| Formula | Space group | System | Method | Remark | Result |
|---|---|---|---|---|---|
| Ga₂Si₂O₇ | #14 | F_O defect | ML-r2SCAN with HSE06 band edges | further charges may be stable | transition level above valence band (+1/0) 4.68 eV |
| Mn8Fe10AgPt4 | Cmmm | Fe migration by the vacancy mechanism, path: the easiest | ML-r2SCAN on a learned potential's paths | - | migration barrier 1.00 eV |